Surrogate-model predictions

At the estimated HSE06 level, the Zn_Ge-C_i pair in diamond-cubic Ge [Fd-3m] shows a neutral binding energy of 1.55 eV.
According to ML-estimated HSE06, the B_Al-Y_Al complex in α-Al2O3 [R-3c] has a pair binding energy (B_Al(+1) + Y_Al(0) → B_Al–Y_Al(+1)) of 0.67 eV.